Estimated by a model fitted to DFT

When R-3m RbPrSe2(0001) on P63/mmc Li3As(0001) is calculated with ML-r2SCAN+rVV10, the work of separation is 0.5 J/m².
When ZnCN2(100) with a CoGe2(110) overlayer is calculated with ML-r2SCAN+rVV10 (remark: this method failed a lab check: work of separation), the work of separation is 0.7 J/m².
We ran ML-r2SCAN+rVV10 on the Ni(111)/anti-anatase-structured Mo2N(100) interface (remark: this method has passed no lab check, and failed one on pairs that react) and found that its work of separation is 3.8 J/m².
We ran ML-r2SCAN+rVV10 on RuO2(100) with a CaAg(001) overlayer and found that its work of separation is 2.9 J/m².
When BaH2(001) with a NbC(100) overlayer is calculated with ML-r2SCAN+rVV10 (remark: this method failed a lab check: work of separation), the work of separation is 0.7 J/m².
We ran ML-r2SCAN+rVV10 on NaCl(100) with a CaP(10-10) overlayer and found that its work of separation is 0.6 J/m².
We ran ML-r2SCAN+rVV10 on hexagonal C(0001) with a VH2(111) overlayer and found that its work of separation is 0.5 J/m².
We ran ML-r2SCAN+rVV10 on Bi2Sn2O7(110) with a Sr3BiN(110) overlayer and found that its work of separation is 1.3 J/m².
We ran ML-r2SCAN+rVV10 on HfSe3(001) with a Ge2ON2(110) overlayer and found that its work of separation is 0.4 J/m².
We ran ML-r2SCAN+rVV10 on LaYO3(001) with a ThSe(100) overlayer (remark: this method failed a lab check: work of separation) and found that its work of separation is 1.2 J/m².
We ran ML-r2SCAN+rVV10 on P63mc BeO(11-20) on R-3m ScAlCO(01-12) and found that its work of separation is 1.2 J/m².
When V(110) with a ZrTe(11-20) overlayer is calculated with ML-r2SCAN+rVV10, the work of separation is 2.8 J/m².
We ran ML-r2SCAN+rVV10 on F-43m GaAs(100) on I4/m Ba2CaWO6(110) and found that its work of separation is 1.5 J/m².
When TiN(001) on SrMoO4(001) (scheelite structure) is calculated with ML-r2SCAN+rVV10 (remark: this method failed a lab check: a work of adhesion's change between two substrates), the work of separation is 0.9 J/m².
We ran ML-r2SCAN+rVV10 on Pd2Si(0001) with a Ti(0001) overlayer and found that its work of separation is 4.2 J/m².
We ran ML-r2SCAN+rVV10 on Mo5Si3(110) with a HfSi(001) overlayer and found that its work of separation is 3.4 J/m².
We ran ML-r2SCAN+rVV10 on SrTl(110) with a TiN(100) overlayer and found that its work of separation is 1.1 J/m².
We ran ML-r2SCAN+rVV10 on Cmcm YBO3(100) on P42/mnm MnO2(110) and found that its work of separation is 1.3 J/m².
We ran ML-r2SCAN+rVV10 on TbNiSb(100) with a LiGa(110) overlayer (remark: this method failed a lab check: work of separation) and found that its work of separation is 1.7 J/m².
When R-3m Ti5Al2C3(0001) on P63/mmc Re(0001) is calculated with ML-r2SCAN+rVV10, the work of separation is 5.2 J/m².
When Cu3Au(111) on TiO2-ended SrTiO3(001) (cubic perovskite structure) is calculated with ML-r2SCAN+rVV10 (remark: this method failed a lab check: a work of adhesion's change between two substrates), the work of separation is 1.1 J/m².
When RbH(110) with an YAg(110) overlayer is calculated with ML-r2SCAN+rVV10 (remark: this method failed a lab check: work of separation), the work of separation is 0.8 J/m².
When Y2C(0001) with a TiTc(100) overlayer is calculated with ML-r2SCAN+rVV10, the work of separation is 3.2 J/m².
When Pt2Si(112) with a ZrGe(001) overlayer is calculated with ML-r2SCAN+rVV10, the work of separation is 2.7 J/m².